Interstitial H in GaAlN2 (P3m1) (in the growth that favours it most) was studied in ML-r2SCAN with HSE06 band edges (remark: further charges may be stable), where its energy of defect formation with the Fermi level at the gap centre equals 2.2 eV.
double-layer AgNH3I was studied in ML-r2SCAN+rVV10 (remark: this method failed a lab check), where its energy per unit area required to separate the layers equals 0.30 J/m^2.
Ag3CoPd3O8 (C2/m) was studied in ML-r²SCAN, where its bulk modulus B0 equals 127 GPa.
β-In2Se3/β-Al1.25In0.25Ga0.5O3 on β-Ga2O3(001) was studied in an ML model of a dielectric-dependent hybrid + spin-orbit coupling (remark: this method failed a lab check), where its barrier height for holes going from β-In2Se3 to β-Al1.25In0.25Ga0.5O3 equals 0.8 eV.
a (1 0 0)-oriented Te3AsP surface (C2/m) was studied in ML-r²SCAN, where its surface energy γ equals 0.1 J/m^2.
Within ML-r²SCAN, MgRuSbO6 (P42nm) is found to have a bulk modulus B0 of 194 GPa.
melt-quenched amorphous SnO2–SiO2–In2O3–HfO2 (46.2 mol% SnO2, 35.5 mol% SiO2, 7.5 mol% In2O3, 10.8 mol% HfO2) was studied in ML-r2SCAN+rVV10 (remark: a learned potential made the glass), where its Young modulus equals 99 GPa.
Within ML-r²SCAN, amorphous Ta77Hf13Si10 oxide (remark: a learned potential made the glass) is found to have a DC dielectric constant of 16.
Within ML-r2SCAN+rVV10, a single gallium impurity atom in bismuth (R-3m) is found to have an E_sol relative to the pure solute element of 0.6 eV.
melt-quenched amorphous Y2O3–Sc2O3–Al2O3–SiO2 (31.3 mol% Y2O3, 27 mol% Sc2O3, 15.7 mol% Al2O3, 26.1 mol% SiO2) was studied in ML-HSE (remark: a learned potential made the glass), where its predicted electronic band gap taking tail states into account equals 5.4 eV.
The (100) surface of Ba2ZrSn2O8 (C2/m) was studied in ML-r2SCAN+U, where its ionisation energy equals 3.6 eV.
A dilute In solute in Pd (Fm-3m) was studied in ML-r²SCAN, where its E_sol relative to the pure solute element equals -2.0 eV.